Approximate values from a learned model (not simulated directly):

Within ML-HSE06, the (110) BiCuPS4·H2S surface (Pmn21, orthorhombic) (from the bulk band edges) is found to have an ionization energy of 6.19 eV.